# A fitted model's guesses for materials that may not exist

Crystal; Space group; Theory; Remark; Estimated energy band gap [eV]
MgTl2Zn2HgPd2Se5; P-1; ML-hybrid DFT (HSE06); -; 0.74
Sr5Cd9Ga6O26; P42/mbc; ML-G0W0 with spin-orbit coupling; -; 2.13
C14H24N6O12Ru2Mg; P-1; ML-hybrid DFT (HSE06); -; 3.53
YAgGe2S6; C2/c; ML-hybrid DFT (HSE06); -; 2.44
Ba3As2S6; R3c; ML-hybrid DFT (HSE06); -; 3.00
CsRb5I3Br3; P-1; ML-hybrid DFT (HSE06); -; 4.92
La2YO4; R-3m; ML-hybrid DFT (HSE06); -; 0.00
AcGeC2; Pbca; ML-hybrid DFT (HSE06); -; 0.44
Sr2Y2O5; Pbam; ML-hybrid DFT (HSE06); -; 4.75
Ag2PbCl4; C2/m; ML-hybrid DFT (HSE06); -; 3.63
Sc3ZrS4; P2/c; ML-hybrid DFT (HSE06); -; 0.00
AgCdGaTe3; Cm; ML-DD-RSH-CAM with spin-orbit coupling; -; 0.91
Hf2Sc10MoN12; Pca21; ML-hybrid DFT (HSE06); -; 0.03
Fr2NaAl3F12; R-3m; ML-GW (G0W0@r²SCAN); -; 11.06
RbTlSeO4; C2; ML-hybrid DFT (HSE06); -; 5.02
Sr3SbN; Pnma; ML-hybrid DFT (HSE06); -; 1.33
Sr9Ag2Ba4O14; C2/m; ML-DD-r²SCANH with spin-orbit coupling; -; 4.44
CaZn2O3(O2); Pmmn; ML-hybrid DFT (HSE06); -; 3.36
WO2(SeO3); P21/m; ML-hybrid DFT (HSE06); -; 3.58
Hf8AlRh12O3; C2/m; ML-hybrid DFT (HSE06); -; 0.00
Nb2Te; Cmcm; ML-hybrid DFT (HSE06); -; 0.00
BaCdS2; I-42d; ML-hybrid DFT (HSE06); -; 2.71
Cu2Cl3; Cc; ML-hybrid DFT (HSE06); -; 0.40
Al4V2O11; P1; ML-hybrid DFT (HSE06); -; 3.95
Fe2Co(SO4)2(SeO3)2; P-1; ML-hybrid DFT (HSE06); -; 3.19
Sc2CoMoO6; Fm-3m; ML-hybrid DFT (HSE06); -; 1.32
Cs8O3Br2; C2/m; ML-G0W0 with spin-orbit coupling; -; 2.76
Y3Au4In2; Pmm2; ML-hybrid DFT (HSE06); -; 0.00
In2SnS4; C2/m; ML-GW (G0W0@r²SCAN); -; 1.05
AlTeS2; R-3m; ML-hybrid DFT (HSE06); -; 0.00
ordered Sr0.5Ca1.5SnRhS6; P21/c; ML-hybrid DFT (HSE06); -; 1.66
Sm2O2(O2); I-4m2; ML-hybrid DFT (HSE06); 4f levels left out; 5.18